ML estimates:

Q: What does ML-r2SCAN+rVV10 give for the (110) surface of BaNd$_{2}$S$_{4}$ (I$\bar{4}$2d, no. 122) (remark: 4f levels left out)?
A: The ionization potential is 5.23 eV.

Task: estimate the ML-HSE06 with spin–orbit coupling result for GaP/GaAs on GaAs(001) (remark: this method failed a lab check).
Answer: electron barrier from the first layer into the second -0.01 eV

Q: What does ML-HSE06 with spin-orbit coupling give for Ca$_{2}$Ti$_{7}$Te$_{13}$S$_{3}$ (P3m1, no. 156)?
A: The predicted band gap is 0.00 eV.

Q: What does ML-r2SCAN+rVV10 with HSE06 band edges give for CuAu(101) on La2SiO5(100) (X1 oxyorthosilicate structure)?
A: The electron barrier is 3.19 eV.

Task: estimate the ML-r2SCAN+rVV10 result for Al$_{10}$Ge$_{4}$Te$_{4}$S$_{3}$ (P2$_{1}$, no. 4) (temperature: 300 K).
Answer: isotopically pure lattice thermal conductivity 9.4 W/(m K)

Q: What does ML-r²SCAN give for Ta$_{3}$NbC$_{2}$ (R$\bar{3}$m, no. 166)?
A: The bulk modulus is 253 GPa.

Q: What does ML-r2SCAN+rVV10 give for the (100) Rb₂CuTaTe₂Se₂ surface (Fdd2, no. 43)?
A: The surface energy is 0.24 J/m².

Task: estimate the ML-HSE result for K$_{3}$Sr$_{2}$Lu$_{2}$ZrPaO$_{11}$ (C2/m, no. 12).
Answer: predicted band gap 5.27 eV